crystal & symmetry & theory & predicted band gap [eV] \\
\hline
CaLa3Ir8 & P63/mmc & ML-r²SCAN & 0.0 \\